| crystal | theory | remark | valence band lineup (film measured from the substrate) [eV] |
|---|---|---|---|
| P42/ncm AuBr(001) on Pnma Sr2Sn(100) | ML-r2SCAN+rVV10 with HSE06 band edges | - | -1.38 |
| gallium antimonide (110)/RuIn$_3$(100) stack | ML-r2SCAN+rVV10 with HSE06 band edges | - | 0.15 |
| beryllium selenide (100)/NdPdBi(100) stack | ML-r2SCAN+rVV10 with HSE06 band edges | 4f levels left out | -1.93 |
| Sr$_3$SiO(010)/copper aluminum disulfide (101) stack | ML-r2SCAN+rVV10 with HSE06 band edges | - | 2.14 |